Estimated by a model fitted to DFT

Calculations on orthorhombic KO(110) deposited on trigonal MgO$_{2}$H$_{2}$(0001) with ML-estimated r²SCAN+rVV10 yield an interfacial work of separation of 0.51 J/m^2.
Calculations on I41md NbAs(101) on P213 PtAl(111) with ML-estimated r²SCAN+rVV10 yield an interfacial work of separation of 3.01 J/m^2.
Calculations on hexagonal Hf(10-11) deposited on tetragonal Ta$_{2}$B(101) with ML-estimated r²SCAN+rVV10 yield an interfacial work of separation of 4.34 J/m^2.
With ML-estimated r²SCAN+rVV10, we obtain for rock-salt InTe(110) deposited on L12 VIr$_{3}$(110) an interfacial work of separation of 2.78 J/m^2.
With ML-estimated r²SCAN+rVV10, we obtain for CuPd(110) on top of SiO$_{2}$(101) (α-cristobalite structure) (remark: this method failed a lab check: a work of adhesion's change between two substrates) an interfacial work of separation of 0.35 J/m^2.
Calculations on fcc Rh(111) deposited on rhombohedral LaAlO$_{3}$(0001) with ML-estimated r²SCAN+rVV10 (remark: this method failed a lab check: work of separation) yield an interfacial work of separation of 1.15 J/m^2.
With ML-estimated r²SCAN+rVV10, we obtain for hexagonal WB$_{2}$(0001) deposited on cubic AuZn(111) an interfacial work of separation of 3.32 J/m^2.
Calculations on hexagonal Ti$_{2}$GaC(0001) deposited on L12 HfIr$_{3}$(111) with ML-estimated r²SCAN+rVV10 yield an interfacial work of separation of 5.45 J/m^2.
With ML-estimated r²SCAN+rVV10, we obtain for I4/m Nb5Se4(110) on Pm-3m TmAu(100) an interfacial work of separation of 2.08 J/m^2.
Calculations on MAX-phase Zr$_{2}$InN(0001) deposited on fcc Pt(100) with ML-estimated r²SCAN+rVV10 yield an interfacial work of separation of 6.62 J/m^2.
Calculations on tetragonal TaTe$_{4}$(100) deposited on NiAs-type RhTe(10-10) with ML-estimated r²SCAN+rVV10 yield an interfacial work of separation of 0.35 J/m^2.
Calculations on GeAsSe (001) on top of K₂PtCl₄ (001) with ML-estimated r²SCAN+rVV10 yield an interfacial work of separation of 0.15 J/m^2.
With ML-estimated r²SCAN+rVV10, we obtain for monoclinic NbAs$_{2}$(10-1) deposited on tetragonal AgInSe$_{2}$(101) (remark: this method failed a lab check: work of separation) an interfacial work of separation of 0.63 J/m^2.
Calculations on spinel ZnCr$_{2}$O$_{4}$(100) deposited on PbFCl-type BaHCl(101) with ML-estimated r²SCAN+rVV10 yield an interfacial work of separation of 1.38 J/m^2.
With ML-estimated r²SCAN+rVV10, we obtain for fcc Ni(111) deposited on trigonal ZrTe$_{2}$(0001) an interfacial work of separation of 1.43 J/m^2.
With ML-estimated r²SCAN+rVV10, we obtain for P-31m Ta2N(10-10) on P6/mmm AlB2(0001) an interfacial work of separation of 3.8 J/m^2.
Calculations on Fm-3m Au(110) on I4/mmm Pt2Si(100) with ML-estimated r²SCAN+rVV10 yield an interfacial work of separation of 3.01 J/m^2.
Calculations on tetragonal TiH$_{2}$(101) deposited on fcc Au(110) with ML-estimated r²SCAN+rVV10 yield an interfacial work of separation of 2.1 J/m^2.
With ML-estimated r²SCAN+rVV10, we obtain for orthorhombic Ir$_{2}$Si(001) deposited on rhombohedral LiPb(10-11) an interfacial work of separation of 2.45 J/m^2.
Calculations on Pnma PtGe(101) on P63/mmc Hf(0001) with ML-estimated r²SCAN+rVV10 yield an interfacial work of separation of 4.2 J/m^2.
Calculations on orthorhombic Rh$_{2}$S$_{3}$(100) deposited on rock-salt NiO(100) with ML-estimated r²SCAN+rVV10 yield an interfacial work of separation of 0.98 J/m^2.
Calculations on Cd(0001) on top of ZnTiO$_{3}$(10−14) (ilmenite structure) with ML-estimated r²SCAN+rVV10 (remark: this method failed a lab check: a work of adhesion's change between two substrates) yield an interfacial work of separation of 0.6 J/m^2.
Calculations on hexagonal YGa$_{2}$(11-20) deposited on tetragonal FePt(001) with ML-estimated r²SCAN+rVV10 yield an interfacial work of separation of 3.66 J/m^2.
With ML-estimated r²SCAN+rVV10, we obtain for cubic VN(100) deposited on cubic NaCl(110) (remark: this method failed a lab check: work of separation) an interfacial work of separation of 0.35 J/m^2.
Calculations on R3m NiS(11-20) on Pnma LaInO3(001) with ML-estimated r²SCAN+rVV10 (remark: this method failed a lab check: work of separation) yield an interfacial work of separation of 0.96 J/m^2.
With ML-estimated r²SCAN+rVV10, we obtain for hexagonal MgB$_{2}$(10-11) deposited on cubic LaRu$_{2}$(110) an interfacial work of separation of 3.45 J/m^2.
With ML-estimated r²SCAN+rVV10, we obtain for P42/mnm SnO2(100) on I-43d Th3Sb4(110) an interfacial work of separation of 2.86 J/m^2.
With ML-estimated r²SCAN+rVV10, we obtain for Y(0001) on top of GaN(11−20) (wurtzite structure) (remark: this method failed its lab check) an interfacial work of separation of 2.86 J/m^2.
With ML-estimated r²SCAN+rVV10, we obtain for orthorhombic Ir$_{2}$Si(001) deposited on tetragonal TiAl(110) an interfacial work of separation of 4.5 J/m^2.
With ML-estimated r²SCAN+rVV10, we obtain for orthorhombic ScAlN$_{2}$(010) [wurtzite (10-10)] deposited on rhombohedral GaF$_{3}$(01-12) an interfacial work of separation of 1.32 J/m^2.
Calculations on Ca(111) on top of TaN-ended TaN(10−11) (tungsten carbide structure) with ML-estimated r²SCAN+rVV10 (remark: this method has passed no lab check, and failed one on pairs that react) yield an interfacial work of separation of 2.67 J/m^2.
With ML-estimated r²SCAN+rVV10, we obtain for orthorhombic CaCl$_{2}$(100) deposited on wurtz-stannite Cu$_{2}$CdSiSe$_{4}$(010) an interfacial work of separation of 0.29 J/m^2.